1. KTl2Ni2F7 [I4/mmm], (103) surface, from the bulk band edges: ML-hybrid DFT (HSE06) E_vac − E_VBM 6.9 eV